* Fm-3m Au(110) on Pnna SnWO4(010): ML-r2SCAN+rVV10 with HSE06 band edges (remark: this method failed a lab check) electron barrier 0.38 eV
* BaGeTeO6 [P312], O vacancy, in the growth that favours it most: ML-r2SCAN with HSE06 band edges (remark: further charges may be stable) formation energy with Fermi level in mid gap 1.58 eV
* monoclinic MgIn2F8 [P2_1/c, #14]: ML-optB86b-vdW formation energy -2.89 eV per atom
* FeHf on a-Al2O3: ML-r2SCAN (remark: a learned potential made the glass; this method failed a lab check) effective work function 3.66 eV
* trigonal RbNaUBr6 [P-31c, #163]: ML-r2SCAN+U hole mass 24.7 m_e
* La4Zn3AgPdRu3 [P6322]: ML-r2SCAN bulk modulus 87 GPa
* P63/mmc PtSn(10-11) on R-3m SrCN2(01-12): ML-r2SCAN+rVV10 (remark: this method failed a lab check) work of separation 0.91 J/m²
* RuGa2Al [P42nm]: ML-HSE06 predicted band gap 0.80 eV